Estimates for ideal, clean interfaces

Compound  Functional  Remark  Work of separation [J/m²]
P4/mmm NbIr(101) covered by P6/mmm LaCu2(10-11)  ML-estimated r²SCAN+rVV10  -  2.86
R-3m KSmS2(10-14) covered by I4/mmm Ba2ZrO4(001)  ML-estimated r²SCAN+rVV10  -  1.01
R-3m Sr2NI(0001) covered by P6_3/mcm Hf5Al3N(0001)  ML-estimated r²SCAN+rVV10  this method failed a lab check: work of separation  0.61
Fm-3m NaCl(100) covered by P6_3mc BeO(0001)A  ML-estimated r²SCAN+rVV10  -  0.42
R-3m CuRhO2(10-11) covered by P6/mmm Li3N(11-20)  ML-estimated r²SCAN+rVV10  -  2.54
Pa-3 FeS2(100) covered by Pm-3m YZn(100)  ML-estimated r²SCAN+rVV10  this method failed a lab check: work of separation  3.03
P-4m2 Ga2AsP(100) [zincblende (110)] covered by Cmce KO(010)  ML-estimated r²SCAN+rVV10  -  0.47
Pm-3m Ni3Ge(110) on P3221 SiO2(10-10)  ML-estimated r²SCAN+rVV10  this method failed a lab check: work of separation  2.53
P4/mmm NbIr(100) on P63/mcm Y5Si3(10-10)  ML-estimated r²SCAN+rVV10  -  4.41
P2_13 RuSi(110) covered by P4/mbm Nb3Si2(100)  ML-estimated r²SCAN+rVV10  this method failed a lab check: work of separation  4.44
Cmcm TiSi2(010) covered by Pnma Ni2Si(101)  ML-estimated r²SCAN+rVV10  -  3.93
R-3m Sb2Te3(0001) covered by P-3m1 Ti2O(01-11)  ML-estimated r²SCAN+rVV10  this method failed a lab check: work of separation  1.69
R-3m RbLaS2(0001) covered by I4/mcm KInTe2(100)  ML-estimated r²SCAN+rVV10  -  0.21
I4/mmm HfH2(101) on I41/amd ScPO4(100)  ML-estimated r²SCAN+rVV10  this method failed a lab check: work of separation  1.15
I4/mmm Pt2Si(100) covered by P4_132 Nb3Al2C(110)  ML-estimated r²SCAN+rVV10  -  3.79
R-3m Ba3V2O8(01-12) covered by P6_3/mmc Hf(10-11)  ML-estimated r²SCAN+rVV10  this method failed a lab check: work of separation  1.65
P2_1/c La2SiO5(100) covered by R-3m Y2C(10-14)  ML-estimated r²SCAN+rVV10  this method failed a lab check: work of separation  1.46
Cmce P(010) covered by P6_3/mmc CuS(0001)  ML-estimated r²SCAN+rVV10  this method failed a lab check: work of separation  0.89
Fm-3m Mg2Ge(110) covered by Im-3m K(110)  ML-estimated r²SCAN+rVV10  this method failed a lab check: work of separation  0.69
Pnma CaH2(001) covered by R-3m KHoS2(0001)  ML-estimated r²SCAN+rVV10  -  0.28
P-43m Cu3TaTe4(100) covered by Im-3m Nb(110)  ML-estimated r²SCAN+rVV10  this method failed a lab check: work of separation  1.56
P-6m2 MoP(10-11) on Fm-3m Ca(100)  ML-estimated r²SCAN+rVV10  -  2.18
Fd-3m Ti2C(100) covered by P6_3/mmc Mg(10-11)  ML-estimated r²SCAN+rVV10  -  2.37
Pnma NiGe(101) on R-3m RbYS2(0001)  ML-estimated r²SCAN+rVV10  this method failed a lab check: work of separation  0.37